formula  symmetry  system  functional  remark  result
NiSb2O4  P21/c  -  ML-r²SCAN+U  -  bulk modulus 41.7 GPa
a-Si₀.₆₉Nb₀.₃₁OxNy (N/(N+O) = 0.22)  -  -  ML-r²SCAN+rVV10  a learned potential made the glass  formation energy -2.44 eV/atom
ordered CdTe₀.₅S₀.₅  I4̄2d  v_{Te}⁰ center, tellurium-rich environment  ML-r²SCAN+rVV10  -  formation energy 2.67 eV
SrZn₂F₆(101̄1) slab  P3̄1m  -  ML-r2SCAN meta-GGA  -  ionization energy 7.86 eV
RhAl₁₆Si₇O₅₆  R3̄  -  ML-r2SCAN meta-GGA  -  predicted band gap 0.46 eV
NiGa on Ge(001)  -  -  ML-r2SCAN meta-GGA  -  interface energy 0.89 J/m²
SiPt₂O₆  Pnnm  -  ML-r²SCAN+U  -  predicted band gap 1.11 eV
Ca₄NdTa₇Ir₆O₃₅  C2/c  v_{Ir}⁰ center, iridium-rich environment  ML-r2SCAN meta-GGA  -  formation energy 2.07 eV
AlGaAs₂(001) covered by HfSn  -  -  ML-r²SCAN with HSE06 band edges  this method failed a lab check  electron barrier 0.81 eV
InₓGa₁₋ₓAs (x = 0.875)/In₀.₁₂₅Al₀.₅₆₂₅Ga₀.₃₁₂₅Sb on a (001) GaAs substrate  -  -  ML-HSE06 + SOC  this method failed a lab check  hole barrier from the first layer into the second -0.66 eV
Zr₂MnZn₉  R3̄m  -  ML-r2SCAN meta-GGA  -  formation energy -0.22 eV per atom
β-gallia-structured Ga₂O₃(010)–Cr(110) interface  -  -  ML-r²SCAN+rVV10 with HSE06 band edges  -  electron barrier 0.50 eV
a-Ta₂O₅-GeO₂-TiO₂-PbO (27.1 mol% GeO₂, 21.4 mol% TiO₂ and 8.6 mol% PbO, balance Ta₂O₅)  -  -  ML-r²SCAN+rVV10  a learned potential made the glass  density 6.53 g/cm³
Na₆CaCe₃Mg₂S₁₂  P2/m  -  ML-r2SCAN meta-GGA  -  electron effective mass 48 electron masses
Y2Cu2Si3  Cmcm  neutral Si vacancy, Si-rich  ML-r2SCAN meta-GGA  -  formation energy 1.72 eV
BiSr₂O₂(AsO₄)  Cmcm  (130) surface plane  ML-r2SCAN meta-GGA  -  surface energy 0.62 J/m²
a-Sn₀.₈₇Si₀.₀₇Ga₀.₀₆O₁.₉₇  -  -  ML-r²SCAN+rVV10  a learned potential made the glass  density 6.22 g/cm³
La₀.₅Bi₀.₅Al₀.₇₅Sc₀.₂₅O₃/KₓNa₁₋ₓNbO₃ (x = 0.5) on a (001) SrTiO₃ substrate  -  -  an ML model of a dielectric-dependent hybrid + SOC  this method failed a lab check  hole barrier from the first layer into the second 0.44 eV
BAgTiO₄  P4/nnc  -  ML-r2SCAN meta-GGA  -  electronic permittivity 4.82
YSi₂(101̄0) [P6/mmm]/CrN(100) [Fm3̄m] stack  -  -  ML-r²SCAN+rVV10  this method failed a lab check  work of separation 1.66 J/m²
largely disordered BaW in contact with a-ZrO₂  -  -  ML-r2SCAN meta-GGA  a learned potential made the glass  unrelaxed work of separation 3.09 J/m²
NaMn(SeO₄)₂  C2/m  -  ML-r²SCAN+U  -  electron effective mass 9.2 electron masses
Cs₂VBr₅Cl  Fmm2  -  ML-r²SCAN+U+rVV10  -  hole mass 2.26 m_e
AgNpNb₆S₁₄  P6₃/m  -  ML-r2SCAN meta-GGA  -  shear modulus 24.9 GPa